At the ML-r²SCAN level, the TaBi–amorphous SiO2 interface (remark: a learned potential made the glass) shows a work of separation with slabs frozen at the interface geometry of 0.09 J m⁻².
At the ML-r²SCAN level, a (100)-oriented surface of Ta7Si (space group P2_1/m) shows a surface energy σ of 2.64 J m⁻².
According to ML-r2SCAN+rVV10 with HSE06 band edges, monolayer WS2 on VS2 (remark: this method failed a lab check) has an electron Schottky barrier of 1.66 eV.
At the ML-r2SCAN+rVV10 level, zinc germanium oxide glass (Zn0.63Ge0.37O1.37) (remark: a learned potential made the glass) shows an E-modulus of 81 GPa.
According to ML-r²SCAN, Al2Zn2Ni3 (space group R-3m) has a ħω_p of 5.67 eV.
At the ML model of a dielectric-dependent hybrid + spin-orbit coupling level, β-AlIn0.25Ga0.75O3/β-Al0.25In0.25Ga1.5O3 on β-Al0.75Ga1.25O3(001) (remark: this method failed a lab check) shows a barrier height for holes going from the first layer to the second layer of -0.16 eV.
According to ML-HSEsol, NbSnBi2SmO9 (space group P2_1) has an ε_inf of 4.94.
According to ML-r²SCAN, a (100)-oriented surface of In3Sc5 (space group I4/mcm) has a workfunction of 3.54 eV.
At the ML-r2SCAN+rVV10 with HSE06 band edges level, a rhombohedral RbTmO2(0001)/trigonal La2O3(0001) junction (remark: 4f levels left out) shows a barrier height for holes going from the film to the substrate of 3.85 eV.
According to ML-r²SCAN, the Pt–Cu exchange defect in PtCu (space group Pmma) (charge: 0) has a site-exchange energy for two neighboring atoms of 0.63 eV.
According to ML-RPBE, a (111)-oriented surface of Ir56Ni7La (space group Fm-3m) has an OH adsorption energy using the revised PBE functional of Hammer, Hansen and Nørskov of 0.01 eV.
At the ML-r²SCAN level, the (001) surface of Zn12As7Bi2 (space group C2/m) shows a workfunction of 4.57 eV.
At the ML-HSE06 + spin-orbit coupling level, In0.25Al0.75As/Si on GaAs(001) (remark: this method failed a lab check) shows a barrier height for holes going from the first layer to the second layer of -0.19 eV.
At the ML-r2SCAN+rVV10 level, Sr4Ba2Ca3O2 (space group I4/mmm) shows a ħω_p of 1.83 eV.
According to ML-r2SCAN+U+rVV10, PtCuO3 (space group P-1) has a modulus of elasticity in shear of 62 GPa.
According to ML-r²SCAN, a neutral vacancy on the nitrogen sublattice in Ir2Mo3N (space group P4_132) (N-rich regime) has an E_form of 2.29 eV.